Machine-learning estimates, not calculations

According to surrogate HSE06, the C_W substitutional defect with the Se_W substitutional defect as its nearest neighbour in 2H-WSe2 in P63/mmc has a binding energy with pair and constituents neutral of 0.21 eV.